Machine-learning estimates for possibly hypothetical materials (not calculations).

Calculations on substitutional lithium on the zinc site (LiZn) in KZnP (P6₃/mmc, #194) with an ML model of the study of a defect (r²SCAN, against HSE06's band edges) (remark: further charges may be stable) yield an E_f(defect) at EF = (EV + EC)/2 for the most favorable chemical potentials of -0.1 eV.